Neural-network predictions for known or invented materials.

amorphous SiO2/HfO2 with a mixed-oxide dipole layer (50% Ba, 50% La); ML-r2SCAN (remark: a learned potential made the glass; this method failed a lab check; the HfO2 is largely crystalline); threshold shift: -1.063 V
amorphous SiO2/HfO2 with a mixed-oxide dipole layer (75% Pm, 25% Eu); ML-r2SCAN (remark: a learned potential made the glass; this method failed a lab check; the HfO2 is largely crystalline); threshold shift: -0.519 V
amorphous SiO2/HfO2 with a mixed-oxide dipole layer (75% Nb, 25% Th); ML-r2SCAN (remark: a learned potential made the glass; this method failed a lab check; the HfO2 is largely crystalline); threshold shift: -0.201 V
amorphous SiO2/HfO2 with a mixed-oxide dipole layer (75% Ba, 25% Sn); ML-r2SCAN (remark: a learned potential made the glass; this method failed a lab check; the HfO2 is largely crystalline); threshold shift: -1.099 V
amorphous SiO2/HfO2 with an oxide layer of 75% Sn and 25% Pr; ML-r2SCAN (remark: a learned potential made the glass; this method failed a lab check; the HfO2 is largely crystalline); threshold shift: -0.182 V
amorphous SiO2/HfO2 with a mixed-oxide dipole layer (50% Sc, 50% Zr); ML-r2SCAN (remark: a learned potential made the glass; this method failed a lab check; the HfO2 is largely crystalline); threshold shift: -0.088 V
amorphous SiO2/HfO2 with a mixed-oxide dipole layer (75% Gd, 25% Tl); ML-r2SCAN (remark: a learned potential made the glass; this method failed a lab check; the HfO2 is largely crystalline); threshold shift: -0.635 V
stack with Ra oxide between amorphous SiO2 and amorphous HfO2; ML-r2SCAN (remark: a learned potential made the glass; this method failed a lab check; the HfO2 is largely crystalline); threshold shift: -1.120 V
amorphous SiO2/HfO2 with a mixed-oxide dipole layer (75% Bi, 25% Ta); ML-r2SCAN (remark: a learned potential made the glass; this method failed a lab check; the HfO2 is largely crystalline); threshold shift: -0.592 V
amorphous SiO2/HfO2 with a mixed-oxide dipole layer (75% La, 25% Ba); ML-r2SCAN (remark: a learned potential made the glass; this method failed a lab check; the HfO2 is largely crystalline); threshold shift: -0.889 V
SiO2/HfO2 (amorphous, dipole layer: Sm oxide, cation dose: 3.6×10¹⁴/cm²); ML-r2SCAN (remark: a learned potential made the glass; this method failed a lab check; the HfO2 is largely crystalline); threshold shift: -0.492 V
amorphous SiO2/HfO2 with a mixed-oxide dipole layer (50% Ac, 50% Ge); ML-r2SCAN (remark: a learned potential made the glass; this method failed a lab check; the HfO2 is largely crystalline); threshold shift: -0.412 V
amorphous SiO2/HfO2 with a mixed-oxide dipole layer (50% B, 50% In); ML-r2SCAN (remark: a learned potential made the glass; this method failed a lab check; the HfO2 is largely crystalline); threshold shift: -0.122 V
amorphous SiO2/HfO2 with an oxide layer of 75% Ag and 25% V; ML-r2SCAN (remark: a learned potential made the glass; this method failed a lab check; the HfO2 is largely crystalline); threshold shift: -0.843 V
amorphous SiO2/HfO2 with a mixed-oxide dipole layer (50% La, 50% Ti); ML-r2SCAN (remark: a learned potential made the glass; this method failed a lab check; the HfO2 is largely crystalline); threshold shift: -0.355 V
amorphous SiO2/HfO2 with a mixed-oxide dipole layer (75% Th, 25% B); ML-r2SCAN (remark: a learned potential made the glass; this method failed a lab check; the HfO2 is largely crystalline); threshold shift: -0.379 V
amorphous SiO2/HfO2 with a mixed-oxide dipole layer (75% Sc, 25% Sr); ML-r2SCAN (remark: a learned potential made the glass; this method failed a lab check; the HfO2 is largely crystalline); threshold shift: -0.453 V
amorphous SiO2/HfO2 with an oxide layer of 50% Nb and 50% Ho; ML-r2SCAN (remark: a learned potential made the glass; this method failed a lab check; the HfO2 is largely crystalline); threshold shift: -0.143 V
a-SiO2/a-HfO2 heterostructure with a ternary oxide interlayer of 50 cation% Al and 50 cation% P at a cation sheet density of 3.6×10¹⁴ cm⁻²; ML-r2SCAN (remark: a learned potential made the glass; this method failed a lab check; the HfO2 is largely crystalline); threshold shift: -0.103 V
amorphous SiO2/HfO2 with a mixed-oxide dipole layer (50% Na, 50% V); ML-r2SCAN (remark: a learned potential made the glass; this method failed a lab check; the HfO2 is largely crystalline); threshold shift: -1.096 V
amorphous SiO2/HfO2 with an oxide layer of 75% Ga and 25% Eu; ML-r2SCAN (remark: a learned potential made the glass; this method failed a lab check; the HfO2 is largely crystalline); threshold shift: -0.046 V
amorphous SiO2/HfO2 with a mixed-oxide dipole layer (75% Pb, 25% Ga); ML-r2SCAN (remark: a learned potential made the glass; this method failed a lab check; the HfO2 is largely crystalline); threshold shift: -0.769 V
amorphous SiO2/HfO2 with a mixed-oxide dipole layer (75% P, 25% Tl); ML-r2SCAN (remark: a learned potential made the glass; this method failed a lab check; the HfO2 is largely crystalline); threshold shift: -0.810 V
amorphous SiO2/HfO2 with a mixed-oxide dipole layer (75% Sr, 25% V); ML-r2SCAN (remark: a learned potential made the glass; this method failed a lab check; the HfO2 is largely crystalline); threshold shift: -0.917 V